melt-quenched amorphous Ag₂₂Sb₁₄Te₆₄ (at.%); ML-r2SCAN+rVV10 (remark: a learned potential made the glass); density: 6.63 g/cm³
melt-quenched amorphous (SnO₂)₀.₃₇₅(MgO)₀.₃₇₅(In₂O₃)₀.₁₆₉(Al₂O₃)₀.₀₈₁; ML-r2SCAN+rVV10 (remark: a learned potential made the glass); density: 5.49 g/cm³
melt-quenched amorphous (Ga₂O₃)₀.₄₄₉(GeO₂)₀.₄₄₉(ZrO₂)₀.₁₀₁; ML-r2SCAN+rVV10 (remark: a learned potential made the glass); density: 4.93 g/cm³
amorphous Hf60Al23C17 oxide; ML-r2SCAN+rVV10 (remark: a learned potential made the glass); density: 7.36 g/cm³
melt-quenched amorphous Al₀.₆₁Zn₀.₃₉O₁.₀₈₃N₀.₁₄₈; ML-r2SCAN+rVV10 (remark: a learned potential made the glass); density: 3.88 g/cm³
melt-quenched amorphous (In₂O₃)₀.₃₇(SnO₂)₀.₅₁₉(Ga₂O₃)₀.₁₁₁; ML-r2SCAN+rVV10 (remark: a learned potential made the glass); density: 6.59 g/cm³
amorphous Zr67Ta22Cu11; ML-r²SCAN (remark: a learned potential made the glass); density: 8.57 g/cm³
melt-quenched amorphous Si₀.₅K₀.₂₄P₀.₁₄Ge₀.₁₂O₁.₇₁; ML-r2SCAN+rVV10 (remark: a learned potential made the glass); density: 2.47 g/cm³
melt-quenched amorphous Hf₂₂Te₅₆Se₁₄S₈ (at.%); ML-r2SCAN+rVV10 (remark: a learned potential made the glass); density: 6.47 g/cm³
melt-quenched amorphous W₀.₉₇B₀.₀₃O₂.₂₉₈N₀.₄₃₈; ML-r2SCAN+rVV10 (remark: a learned potential made the glass); density: 6.16 g/cm³
amorphous In45Sn37Zn18 oxide; ML-r2SCAN+rVV10 (remark: a learned potential made the glass); density: 6.62 g/cm³
melt-quenched amorphous (TiO₂)₀.₈₄₅(Lu₂O₃)₀.₀₇(SrO)₀.₀₈₆; ML-r2SCAN+rVV10 (remark: a learned potential made the glass); density: 4.74 g/cm³